# A fitted model's guesses for materials that may not exist

When the ML α-In₂Se₃ (octahedral In down)/1T-TaS₂ interface is calculated with ML-r2SCAN+rVV10 with HSE06 band edges (remark: this method failed a lab check), the ΦBn is 0.01 eV.
We ran ML-r2SCAN+rVV10 with HSE06 band edges on monolayer InSe on 1T-TaSe2 (remark: this method failed a lab check) and found that its ΦBn is 0.84 eV.